Output of a DFT surrogate for possibly hypothetical materials

Calculations on a stack of two BiSe2 monolayers with ML-r2SCAN+rVV10 (remark: this method failed a lab check) yield a W_sep of 0.338 J/m².